| Crystal | Symmetry | Case | Functional | Diffusion barrier [eV] |
|---|---|---|---|---|
| LaIr2Ge2 | P4/nmm, #129 | migration of the Ge vacancy, path: the easiest | ML-r²SCAN on a learned potential's paths | 1.77 |
| FrP2IO8 | C2/m, #12 | P_i diffusion, ion charge: 2, path: the easiest | ML-HSE06 on a learned potential's paths | 1.38 |
| defect chalcopyrite ZnAl2Te4 | - | migration of the Zn vacancy, ion charge: 2, path: the easiest | ML-r²SCAN+rVV10 on a learned potential's paths | 1.12 |
| SrMnHf2S6 | C2/m, #12 | migration of the S vacancy, ion charge: -2, path: the easiest | ML-r²SCAN+rVV10 on a learned potential's paths | 1.32 |
| Cs2N3 | Pnma, #62 | N_i diffusion, path: the easiest | ML-r²SCAN on a learned potential's paths | 0.68 |
| Sc6Ag16N | C2/m, #12 | Ag_i diffusion, path: the easiest | ML-r²SCAN on a learned potential's paths | 0.18 |
| Y7LuO12 | C2/c | O migration by the vacancy mechanism, charge: -2, path: the easiest | ML-r²SCAN on a learned potential's paths | 1.04 |
| NaDyO2 | I4_1/amd, #141 | migration of the Na vacancy, ion charge: 2, path: the easiest | ML-HSE06 on a learned potential's paths | 0.73 |
| TlV3O9 | P2_1/m, #11 | Tl_i diffusion, ion charge: 3, path: the easiest | ML-HSE06 on a learned potential's paths | 0.87 |
| TaNb2Se4S2 | R3m, #160 | S_i diffusion, path: the easiest | ML-HSE06 on a learned potential's paths | 0.66 |
| SrMgOTe | P3m1 | O migration by the vacancy mechanism, charge: -2, path: the easiest | ML-HSE06 on a learned potential's paths | 1.14 |
| Ti2Tl6SnAs6O18 | P-3m1, #164 | O_i diffusion, ion charge: -2, path: the easiest | ML-r²SCAN on a learned potential's paths | 0.94 |
| LaP3 | C2/m, #12 | migration of the La vacancy, path: the easiest | ML-r²SCAN on a learned potential's paths | 1.60 |
| DyTa3S6 | P6_322, #182 | migration of the Ta vacancy, ion charge: 2, path: the easiest | ML-HSE06 on a learned potential's paths | 2.57 |
| VInSi3S4O6 | Cmcm, #63 | migration of the In vacancy, ion charge: 3, path: the easiest | ML-HSE06 on a learned potential's paths | 1.50 |
| La3InO6 | R-3, #148 | migration of the O vacancy, ion charge: -2, path: the easiest | ML-r²SCAN on a learned potential's paths | 0.75 |